Surrogate-model predictions

crystal  symmetry  case  functional  remark  result
2H-molybdenum(IV) sulfide  -  vacancy on the Mo sublattice paired with a Zr-for-Mo substitution  estimated DFT-HSE06  -  binding energy (positive if they attract) (Zr_Mo(-2) + v_Mo(0) → Zr_Mo–v_Mo(-2)) 0.75 eV
α-quartz germanium oxide  #152  Ba interstitial migration, q = +2  surrogate DFT-r2SCAN  -  migration barrier 0.38 eV
InGaZnO4  P2/m  Al on Zn's site next to Mg on Ga's site, an ordered alloy  ML-predicted DFT-HSE06  -  binding energy (positive if they attract) (between neutral defects) 2.99 eV
α-Al2O3  R-3c  Ca on Al's site next to F on O's site  ML-predicted DFT-HSE06  -  binding energy (positive if they attract) (Ca_Al(0) + F_O(+1) → Ca_Al–F_O(+1)) 0.63 eV
HfZrO4  Pc  Ga on Hf's site next to Ge on Zr's site, an ordered alloy  estimated DFT-HSE06  shallow levels aren't counted  transition level above valence band (-3/-5) 5.55 eV
Si (silicon)  -  Bi at a substitutional site paired with Al at a substitutional site  ML-estimated DFT-HSE06  -  binding energy (positive if they attract) (Fermi level at the valence band's top) 0.67 eV
monoclinic hafnium dioxide  #14  interstitial N paired with interstitial N  estimated DFT-HSE06  -  binding energy (positive if they attract) (between neutral defects) 1.87 eV
CdTe (cadmium telluride)  -  migration of the N_Te–V_Te pair, q = -1  ML-predicted DFT-r2SCAN  -  migration barrier 1.87 eV
AlN (aluminum nitride)  -  interstitial Mn paired with a B-for-Al substitution  estimated DFT-HSE06  shallow levels aren't counted  transition level above valence band (+1/0) 3.58 eV
cubic indium sesquioxide  -  Sn-for-In substitution paired with a Mn-for-In substitution  ML-estimated DFT-HSE06  -  binding energy (positive if they attract) (Mn_In(+1) + Sn_In(+1) → Mn_In–Sn_In(+2)) -0.31 eV
zinc-blende InP  F-43m  Ti on In's site next to interstitial Cr  ML-estimated DFT-HSE06  -  binding energy (positive if they attract) (Ti_In(+1) + Cr_i(+1) → Ti_In–Cr_i(+2)) -0.09 eV
La2O3  P-3m1  Li migration by the vacancy mechanism, hexagonal, on La's site, paired with a vacancy of La, charge -5  surrogate DFT-HSE06  -  migration barrier 1.06 eV
2H-tungsten disulphide  -  interstitial Na paired with a vacancy on the S sublattice  ML-estimated DFT-HSE06  shallow levels aren't counted  transition level below conduction band (0/-1) 0.02 eV
tetragonal strontium titanium oxide  -  Zn-for-Sr substitution paired with an As-for-Sr substitution  ML-predicted DFT-HSE06  shallow levels aren't counted  transition level above valence band (+3/+1) 1.46 eV
bulk 2H-tungsten diselenide  #194  Sb interstitial migration, q = +3  ML-DFT-HSE06  -  migration barrier 1.48 eV
4H-SiC  P63mc  Al on C's site next to Al on Si's site  estimated DFT-HSE06  -  binding energy (positive if they attract) (between neutral defects) 1.64 eV